According to ML-DFT (r2SCAN), WBe2 (space group I4/mmm) has a states at Fermi level of 0.316 per eV per atom.